Surrogate-model predictions

- Ti$_2$O$_3$(0001) on FeNi(101): estimated r2SCAN+rVV10 interfacial work of separation 2.31 J m-2
- NbB(010) on NbP(103): estimated r2SCAN+rVV10 interfacial work of separation 4.54 J m-2
- I4/m Hf5Te4(100) on F-43m TiPtSn(110): estimated r2SCAN+rVV10 (remark: this method failed a lab check: work of separation) interfacial work of separation 1.23 J m-2
- PtGe$_2$(101) on VIr$_3$(110): estimated r2SCAN+rVV10 interfacial work of separation 3.53 J m-2
- I4/mcm Mo5Si3(110) on R-3m YOF(0001): estimated r2SCAN+rVV10 (remark: this method failed a lab check: work of separation) interfacial work of separation 0.73 J m-2
- Ba$_3$TiS$_5$(001) on MgSiAs$_2$(001): estimated r2SCAN+rVV10 interfacial work of separation 1.21 J m-2
- ScNi$_2$(111) on TiSi$_2$(010) [Fddd]: estimated r2SCAN+rVV10 interfacial work of separation 4.61 J m-2
- ScB$_2$(0001) on YSi(111): estimated r2SCAN+rVV10 interfacial work of separation 3.6 J m-2
- Yb(110) on NbC(100): estimated r2SCAN+rVV10 interfacial work of separation 1.65 J m-2
- P63/mmc Ti2AlC(0001) on P42/nmc ZrO2(101): estimated r2SCAN+rVV10 (remark: this method failed a lab check: work of separation) interfacial work of separation 2.52 J m-2
- Cs(111) on rhombohedral Ga$_2$O$_3$(0001): estimated r2SCAN+rVV10 (remark: this method failed a lab check: work of separation) interfacial work of separation 1.41 J m-2
- WSi$_2$(001) on Hf$_2$Si(001): estimated r2SCAN+rVV10 interfacial work of separation 4.55 J m-2
- AlB2-type YSi$_2$(10$\bar{1}$0) on ZnCr$_2$O$_4$(100): estimated r2SCAN+rVV10 (remark: this method failed a lab check: work of separation) interfacial work of separation 2.09 J m-2
- V$_2$C(110) on InP(110): estimated r2SCAN+rVV10 (remark: this method failed a lab check: work of separation) interfacial work of separation 3.7 J m-2
- Im-3m Na(110) on Pnma MoGe2(001): estimated r2SCAN+rVV10 interfacial work of separation 1.56 J m-2
- Ca(001) on KBr(110) (rock salt structure): estimated r2SCAN+rVV10 (remark: this method failed a lab check: a work of adhesion's change between two substrates) interfacial work of separation 0.37 J m-2
- Hf$_3$Si$_2$(110) on hexagonal CdS(11$\bar{2}$0): estimated r2SCAN+rVV10 (remark: this method failed a lab check: work of separation) interfacial work of separation 2.75 J m-2
- CdCN$_2$(11$\bar{2}$0) on CuBSe$_2$(101): estimated r2SCAN+rVV10 interfacial work of separation 1.19 J m-2
- CuAu(101)/BaO(110) (rock salt type): estimated r2SCAN+rVV10 (remark: this method failed a lab check: a work of adhesion's change between two substrates) interfacial work of separation 0.99 J m-2
- Ba$_2$ZnBi$_2$(010) on B(01$\bar{1}$2): estimated r2SCAN+rVV10 interfacial work of separation 1.41 J m-2
- TiB$_2$(0001) on Nb$_3$Sn(110): estimated r2SCAN+rVV10 interfacial work of separation 6.26 J m-2
- CdTe(100) on RuSb$_2$(110): estimated r2SCAN+rVV10 interfacial work of separation 0.52 J m-2
- WTe$_2$(001) on TlBr(110): estimated r2SCAN+rVV10 (remark: this method failed a lab check: work of separation) interfacial work of separation 0.28 J m-2
- Zn(0001) on InSb(100): estimated r2SCAN+rVV10 (remark: this method failed a lab check: work of separation) interfacial work of separation 0.78 J m-2